Q: What does ML-r²SCAN give for Ca17Mg2CuBi3P12 (space group P63/mmc)?
A: The hole effective mass is 0.99 m_0.

Task: estimate the ML-r2SCAN+rVV10 with HSE06 band edges result for monolayer Sb2Te3 on ZrSiTe (remark: this method failed a lab check).
Answer: electron injection barrier 0.39 eV

Q: What does ML-r2SCAN+rVV10 with HSE06 band edges give for an indium substitutional on actinium (In_Ac) in actinium(III) chloride (space group P63/m) (remark: further charges may be stable)?
A: The (−/0) defect level above the top of the valence band is 3.89 eV.

Q: What does ML-r²SCAN give for Sr in the Ag matrix (T = 650 K)?
A: The grain boundary segregation free energy is -0.89 eV.

Task: estimate the ML-r²SCAN result for amorphous SiO2/HfO2 with an oxide layer of 75% Dy and 25% Y (remark: a learned potential made the glass; this method failed a lab check; the HfO2 is largely crystalline).
Answer: Vth shift -0.388 V

Task: estimate the ML model of the study of a defect (r2SCAN+rVV10, against HSE06's band edges, with one trapped carrier's self-interaction removed) result for a sulfur substitutional on chlorine (S_Cl) in Tl6Cd2Br3Cl7 (space group Pm) (remark: further charges may be stable).
Answer: energy of formation of the defect with the Fermi energy at the gap centre, in the growth limit that favours it 0.06 eV

Q: What does ML-r2SCAN+rVV10 give for As/Se site exchange in AuAsSe4 (space group P-1) (charge: 0)?
A: The formation energy of a close antisite pair is 1.58 eV.

Task: estimate the ML-r2SCAN+rVV10 with HSE06 band edges result for F-43m YPtSb(110) on C2/c LiTa3O8(110).
Answer: valence band discontinuity ΔEv (positive if higher in YPtSb) 4.64 eV